Neural-network predictions for real and hypothetical materials (not simulated directly)

1. PtPd7Bi2Sb6 (P-3m1, no. 164), (10-10) surface plane: an ML model of the study of adsorption in HSE06 (starting from r2SCAN+rVV10's structures) adsorption energy of O by HSE06 1.66 eV
2. Na(NH3)NH2 (Pnma, no. 62): ML-r2SCAN meta-GGA static dielectric constant 5.55
3. ordered ZnTe0.75S0.25 (P-43m, no. 215), interchange of one Te atom and one Zn atom, charge: 0: ML-r2SCAN+rVV10 energy to exchange two nearby atoms 4.89 eV
4. bilayer MgBr2: ML-r2SCAN+rVV10 (remark: this method failed a lab check) work of separation 0.175 J/m²
5. LaScTi2Ag2Se8 (P2_1/m, no. 11): ML-r2SCAN and r2SCAN+rVV10 static dielectric constant 32.6
6. HoPaO4 (P42/mmc), (112) surface: ML-r2SCAN meta-GGA (remark: 4f levels left out) ionization potential 6.57 eV
7. Al0.42Y0.33Zr0.25O1.625 glass: ML-r2SCAN+rVV10 (remark: a learned potential made the glass) formation energy -3.56 eV/atom
8. orthorhombic YF3(010)/orthorhombic Ta3N5(023) heterointerface: ML-r2SCAN+rVV10 with HSE06 band edges valence offset (film less substrate) -5.00 eV